ML estimates for possibly hypothetical materials.

junction between Al0.5625Ga0.4375P and AlAs0.5625P0.4375 on a (001) GaAs substrate
functional: ML-HSE06+SOC
remark: this method failed a lab check
hole barrier from the first layer into the second layer: 0.08 eV

junction between In0.875Al0.125As and GaAs0.1875P0.8125 on a (001) GaAs substrate
functional: ML-HSE06+SOC
remark: this method failed a lab check
hole barrier from the first layer into the second layer: 0.46 eV

junction between In0.5Al0.5Sb and In0.5Al0.5As0.25Sb0.75 on a (001) GaSb substrate
functional: ML-HSE06+SOC
remark: this method failed a lab check
hole barrier from the first layer into the second layer: 0.19 eV

In0.125Ga0.875As0.6875P0.3125/GaAs0.9375P0.0625 on GaAs(001)
functional: ML-HSE06+SOC
remark: this method failed a lab check
hole barrier from the first layer into the second layer: -0.08 eV